Approximate values: calculated results with some random noise added.

When Mo on In's site in bixbyite In2O3 (Ia-3) is treated with approximate r2SCAN, the ε(3+/2+) − E_v is about 1.14 eV.
Density functional theory with approximate PBE0 puts the ε(-/2-) − E_v for a vacancy of Al next to a vacancy of N in wurtzite AlN (P63mc) at 3.34 eV.
For a complex of Ge substituting for Si and a Si-on-N antisite in β-Si3N4 (remark: Ge_Si–Si_N(+1) can rearrange into a lower defect; the host may rearrange around Ge_Si–Si_N(+1); Ge_Si–Si_N can rearrange into a lower defect), the ε(2+/+) − E_v at the approximate r2SCAN level of theory is about 0.79 eV.
The value we adopt for the approximate HSE06 ε(2+/+) − E_v of a complex of La substituting for Zr and Ta substituting for Zr in m-ZrO2 (remark: the host may rearrange around La_Zr–Ta_Zr(+2)) is 0.4 eV.
Here the ε(-/2-) − E_v for a complex of Ge substituting for Si and Mg substituting for Si in beta-Si3N4 (P63/m) (remark: Ge_Si–Mg_Si(-2) is lower with its parts further apart) is given by approximate HSE06 as about 0.93 eV.
The approximate HSE06 value of the ε(2+/-) − E_v for a complex of Hf substituting for Zr and N substituting for O in m-ZrO2 is 1.65 eV.
What does approximate HSE06 give for the ε(-/2-) − E_v of a complex of Be substituting for Si and vanadium substituting for Si in 4H-SiC? 2.35 eV.
